Estimates for ideal, clean interfaces

When Pm-3m Ti3InN(100) on Pm-3m RuAl(110) is calculated with surrogate r2SCAN+rVV10, the separation work is 4.23 J m-2.
When a film of RuAl(110) on zinc blende-structured SiC(110) is calculated with surrogate r2SCAN+rVV10 (remark: this method failed its lab check), the ideal work of separation (W_sep) is 3.71 J m-2.
When P63/mmc Ta3AlC2(0001) on Pm-3m VRh3(110) is calculated with surrogate r2SCAN+rVV10, the separation work is 5.7 J m-2.
We ran surrogate r2SCAN+rVV10 on Fm-3m Ir(100) on Fm-3m K2S(111) (remark: this method failed a lab check: work of separation) and found that its separation work is 0.57 J m-2.
We ran surrogate r2SCAN+rVV10 on P63/mmc Ru(0001) on Pnma MoGe2(001) and found that its separation work is 4.23 J m-2.
We ran surrogate r2SCAN+rVV10 on P4/mmm TiAlN2(001) [rock salt (100)] with a Fm-3m Co(111) overlayer and found that its separation work is 2.96 J m-2.
When P6/mmm HfB2(0001) on P4/nmm LaOF(101) is calculated with surrogate r2SCAN+rVV10 (remark: this method failed a lab check: work of separation), the separation work is 1.72 J m-2.
We ran surrogate r2SCAN+rVV10 on Cu(111) on VC(110) (rock salt structure) (remark: this method has passed no lab check, and failed one on pairs that react) and found that its ideal work of separation (W_sep) is 3.71 J m-2.